# Values estimated by a neural network for possibly hypothetical materials

When ZrCuAg5Te4Se (space group P-1) is calculated with ML-r2SCAN meta-GGA, the isotropic average of the lattice thermal conductivity tensor at 300 K without isotopic disorder (phonon Boltzmann equation, r2SCAN meta-GGA) is 0.37 W m-1 K-1.